Compound & Functional & Remark & Reversible work per unit area to separate the interface into two free surfaces [J/m^2] \\
\hline
TiAl(101) bonded to K-terminated cubic perovskite-type KMgF$_3$(001) & ML-r²SCAN+rVV10 & this method failed a lab check & 0.36 \\
Cd(0001) bonded to Zr-terminated 211 MAX-type Zr$_2$SnC(0001) & ML-r²SCAN+rVV10 & this method failed a lab check & 2.85 \\
Mo(110) bonded to Sc-terminated aluminium diboride-type ScB$_2$(11$\bar{2}$1) & ML-r²SCAN+rVV10 & this method failed a lab check & 3.08 \\
Al(001) bonded to molybdenum disilicide-type WSi$_2$(101) & ML-r²SCAN+rVV10 & this method failed a lab check & 2.47 \\
Pd(001) bonded to wurtzite-type BeO(11$\bar{2}$0) & ML-r²SCAN+rVV10 & this method failed a lab check & 0.91 \\
Be(0001) bonded to rock salt-type KBr(001) & ML-r²SCAN+rVV10 & this method failed a lab check & 0.25 \\
Pd(111) bonded to CrB-type VB(101) & ML-r²SCAN+rVV10 & this method failed a lab check & 4.32 \\
Co(0001) bonded to Co2Si-type Ni$_2$Si(100) & ML-r²SCAN+rVV10 & this method failed a lab check & 3.84 \\
Ir(001) bonded to B-terminated rhenium diboride-type ReB$_2$(0001) & ML-r²SCAN+rVV10 & this method failed a lab check & 4.39 \\
Rh(001) bonded to Nb-terminated 211 MAX-type Nb$_2$AlC(0001) & ML-r²SCAN+rVV10 & this method failed a lab check & 6.33 \\
Al(001) bonded to niobium monoxide-type NbO(110) & ML-r²SCAN+rVV10 & this method failed a lab check & 2.68 \\
Mo(110) bonded to TiSi$_2$(111) (C54 type) & ML-r²SCAN+rVV10 & this method failed a lab check & 4.18 \\